{"compound": "Mg9HfV3O14", "space_group": "No. 6", "method": "ML-r2SCAN+U shifted to the HSE06 gap", "threshold energy for direct absorption of 1 per micrometer [eV]": 3.5}
{"compound": "Ca2AuF6", "space_group": "Cmce", "system": "at 300 K", "method": "ML-r²SCAN", "phonon frequency below which 50% of the heat is carried [cm⁻¹]": 49}